Estimates for ideal, clean interfaces

With estimated r²SCAN+rVV10, we obtain for β-Mn-type Mo3Al2C(100) deposited on cubic AuZn(100) a work of separation of 3.32 J/m2. Calculations on Ca(001) on MoO2(−101) (tugarinovite structure) with estimated r²SCAN+rVV10 (remark: this method has passed no lab check, and failed one on pairs that react) yield a work of separation of 2.53 J/m2.